Surrogate-model predictions

Task: estimate the ML-estimated r2SCAN+rVV10 result for YOF (0001) covered by PtIn<sub>2</sub> (111) (remark: this method failed a lab check: work of separation).
Answer: ideal work of separation 0.35 J/m2

Q: What does ML-estimated r2SCAN+rVV10 give for LuTaO<sub>4</sub> (010) covered by SiO<sub>2</sub> (100) [P4<sub>1</sub>2<sub>1</sub>2]?
A: The ideal work of separation is 1.85 J/m2.

Q: What does ML-estimated r2SCAN+rVV10 give for trigonal Si<sub>3</sub>N<sub>4</sub> (10-10) covered by BeTe (110)?
A: The ideal work of separation is 1.91 J/m2.

Q: What does ML-estimated r2SCAN+rVV10 give for Pnnm CrB4(001) on R-3m Ba3P2O8(0001) (remark: this method failed a lab check: work of separation)?
A: The ideal work of separation is 0.79 J/m2.

Task: estimate the ML-estimated r2SCAN+rVV10 result for I-42m Cu2HgGeS4(001) on Pnma CaSnO3(100).
Answer: ideal work of separation 0.78 J/m2

Q: What does ML-estimated r2SCAN+rVV10 give for Pm-3m ScAl3(111) on Pm-3m Ni3Si(111)?
A: The ideal work of separation is 3.46 J/m2.

Task: estimate the ML-estimated r2SCAN+rVV10 result for BaZnF<sub>4</sub> (110) covered by YSe (100) (remark: this method failed a lab check: work of separation).
Answer: ideal work of separation 0.85 J/m2

Task: estimate the ML-estimated r2SCAN+rVV10 result for Pm-3m AuZn(110) on P-6m2 InSe(0001) (remark: this method failed a lab check: work of separation).
Answer: ideal work of separation 0.41 J/m2